In<sub>2</sub>Si<sub>4</sub>O<sub>9</sub> (space group P6<sub>3</sub>/m, #176) | ML-r²SCAN shifted to the HSE06 gap | refractive index at long wavelengths: 1.85